Estimates for ideal, clean interfaces

| formula | theory | remark | work of separation [J/m²] |
|---|---|---|---|
| film of CrB (010) (Cmcm) on Nb (100) (Im$\bar{3}$m) | ML-estimated r2SCAN+rVV10 | - | 5.09 |
| Au(111) on Li2CO3(001) (zabuyelite structure) | ML-estimated r2SCAN+rVV10 | this method failed a lab check: a work of adhesion's change between two substrates | 0.44 |
| I4/mmm Ba2ZnN2(001) on Fm-3m AgBr(111) | ML-estimated r2SCAN+rVV10 | - | 0.95 |
| film of CdSe (11$\bar{2}$0) (P6$_3$mc) on TlBiTe$_2$ (0001) (R$\bar{3}$m) | ML-estimated r2SCAN+rVV10 | - | 0.33 |
| film of TiO$_2$ (110) (P4$_2$/mnm) on K$_2$Se$_3$ (110) (Cmc2$_1$) | ML-estimated r2SCAN+rVV10 | - | 0.45 |
| film of Sb (0001) (R$\bar{3}$m) on Cu$_3$Sn (001) (Pmmn) | ML-estimated r2SCAN+rVV10 | - | 0.64 |
| film of SiS$_2$ (010) (Ibam) on TlBr (110) (Pm$\bar{3}$m) | ML-estimated r2SCAN+rVV10 | - | 0.25 |
| film of Mg (10$\bar{1}$0) (P6$_3$/mmc) on YGe (001) (Cmcm) | ML-estimated r2SCAN+rVV10 | - | 1.52 |